Ba3Al2C3 [P-62m] by ML-r2SCAN, quasi-harmonic to first order -> r2SCAN-calculated average linear thermal expansivity at T = 300 K 13 10⁻⁶/K
Ag3Sn2Ge3P6 [I-43m, #217] by ML-r²SCAN -> orientation-averaged linear expansion coefficient α(300 K) 11 10⁻⁶/K
BaBiO(ScO3) [P1, #1] by ML-r²SCAN -> orientation-averaged linear expansion coefficient α(300 K) 10 10⁻⁶/K
Nb6Al7 [R-3m, #166] by ML-r2SCAN, quasi-harmonic to first order -> r2SCAN-calculated average linear thermal expansivity at T = 300 K 8 10⁻⁶/K
VGaCo6 [P-6m2] by ML-r2SCAN, quasi-harmonic to first order -> r2SCAN-calculated average linear thermal expansivity at T = 300 K 13 10⁻⁶/K
AuBi2Sb2 [C2/m, #12] by ML-r²SCAN -> orientation-averaged linear expansion coefficient α(300 K) 16 10⁻⁶/K
LaSc(AsO4)2 [P-3m1] by ML-r²SCAN -> orientation-averaged linear expansion coefficient α(300 K) 4 10⁻⁶/K
Ba2Ag3In [Cm, #8] by ML-r2SCAN, quasi-harmonic to first order -> r2SCAN-calculated average linear thermal expansivity at T = 300 K 19 10⁻⁶/K